Estimates, from a fitted model

For each compound: ML-estimated band gap energy [eV]; ML-estimated thermal conductivity k [W/(m K)]; ML-estimated incompressibility [gigapascals]
Ca0.95Ba0.05Se 4.01 6.2 52
Sm2S3O9 5.26 1.86 40
GdBSb2O7.2S0.8 3.68 1.71 64
Eu2Dy2Ag2GeSe7 1.72 0.71 50
In0.09Ga0.91As0.9P0.1 1.42 7.7 74
Rb2Pd3S4 1.66 1.89 24
Yb2Ti4O11 3.47 3.14 170
Ge0.98N0.02 0.61 10.9 73
Ag2HgBr4 2.62 0.318 18
K2Ir2S9Ta2 1.32 2.30 37
Rb3Sb1.95In0.05Br9 2.43 0.365 14
Pb0.54Sr0.46S 1.92 1.26 50
Ag2AlInTe4 1.53 0.97 39
Al3H3Ru2Se10 1.37 1.56 24
In0.6Ga0.4N 1.61 31.4 150
AgCr0.15Ga0.85Te2 1.06 1.00 41
AgCuGa2Se7V2 0.98 1.27 49
In20S19 1.91 3.97 36
Tl2AlInTe4 1.05 0.428 21
Li2CdSn0.9Ge0.1S4 2.89 3.15 42
Au0.1125Cu0.0375Bi2Se3 0.67 0.67 40
Tm1.96In0.04Te3 1.00 1.19 44
Y2W2S2O13 4.11 2.18 54
Cs2AgBiI1.87Br4.13 2.18 0.302 22